Estimates for ideal, clean interfaces

crystal; functional; remark; result
NbIr(101)/Sr3SnO(110); estimated r2SCAN+rVV10; -; ideal work of separation (W_sep) 1.43 J m-2
Ti5Al2C3(0001)/TaSb2(001); estimated r2SCAN+rVV10; -; ideal work of separation (W_sep) 3.91 J m-2
Sr2ZnN2(001)/cubic ZnS(100); estimated r2SCAN+rVV10; -; ideal work of separation (W_sep) 1.45 J m-2
Pb2ZrTiO6(100) [perovskite (110)]/InP(110); estimated r2SCAN+rVV10; -; ideal work of separation (W_sep) 1.21 J m-2
NdCd(100)/In(110); estimated r2SCAN+rVV10; -; ideal work of separation (W_sep) 1.92 J m-2
BN(110) (zinc blende structure)–La(111) interface; estimated r2SCAN+rVV10; this method failed its lab check; separation work 1.77 J m-2
Zr(10-10)/CuTe(001); estimated r2SCAN+rVV10; -; ideal work of separation (W_sep) 2.1 J m-2
P-6m2 MoP(10-10) on R-3m RbLuS2(10-11); estimated r2SCAN+rVV10; this method failed a lab check: work of separation; ideal work of separation (W_sep) 0.33 J m-2
Pt2Si(100)/ScRh3(100); estimated r2SCAN+rVV10; -; ideal work of separation (W_sep) 3.78 J m-2
Ho(10-10)/orthorhombic SrZrO3(010); estimated r2SCAN+rVV10; this method failed a lab check: work of separation; ideal work of separation (W_sep) 2.01 J m-2
RbBr(100)/MgIn2S4(100); estimated r2SCAN+rVV10; -; ideal work of separation (W_sep) 0.21 J m-2
Zr(0001)/ScPd3(111); estimated r2SCAN+rVV10; -; ideal work of separation (W_sep) 3.92 J m-2
Sb(0001) on PdSi(011) (MnP structure); estimated r2SCAN+rVV10; this method has passed no lab check, and failed one on pairs that react; separation work 0.92 J m-2
Pt(110)/ZrTe(10-10); estimated r2SCAN+rVV10; -; ideal work of separation (W_sep) 2.32 J m-2
Fm-3m YN(100) on R-3m RbErO2(0001); estimated r2SCAN+rVV10; -; ideal work of separation (W_sep) 0.21 J m-2
Er2O2Se(0001)/Si(111); estimated r2SCAN+rVV10; -; ideal work of separation (W_sep) 1.96 J m-2
LiCl(110) (rock salt type)–CuPd(110) interface; estimated r2SCAN+rVV10; this method failed a lab check: a work of adhesion's change between two substrates; separation work 0.67 J m-2
Mo(100)/Sr(0001); estimated r2SCAN+rVV10; -; ideal work of separation (W_sep) 1.72 J m-2
I41/a BaWO4(001) on R-3m NaLuS2(10-14); estimated r2SCAN+rVV10; -; ideal work of separation (W_sep) 0.88 J m-2
HgIn(10-14)/ScVO4(110); estimated r2SCAN+rVV10; this method failed a lab check: work of separation; ideal work of separation (W_sep) 0.53 J m-2
Pt2Si3(10-10)/PdS2(001); estimated r2SCAN+rVV10; this method failed a lab check: work of separation; ideal work of separation (W_sep) 0.63 J m-2
AuSn(10-11)/AgCd2GaS4(110); estimated r2SCAN+rVV10; this method failed a lab check: work of separation; ideal work of separation (W_sep) 0.73 J m-2
Fe(110)/LaMg3(100); estimated r2SCAN+rVV10; -; ideal work of separation (W_sep) 2.71 J m-2
ZnSe(110)/ZnGeAs2(110); estimated r2SCAN+rVV10; -; ideal work of separation (W_sep) 1.25 J m-2